Estimated by a model fitted to DFT

We ran ML-HSE06 hybrid DFT on the Nb-As pair (Nb$_{Hf}$–As$_{Hf}$) in baddeleyite-type hafnium dioxide and found that its pair binding energy ((As$_{Hf}$–Nb$_{Hf}$)′′′ formed from As$_{Hf}$′′ + Nb$_{Hf}$′, positive means attraction) is 0.1 eV.
When V$_{C}$-mediated Ca$_{C}$ diffusion in 3C-carborundum (#216) (4- charge state) is calculated with ML-estimated r2SCAN meta-GGA, the migration barrier is 4.66 eV.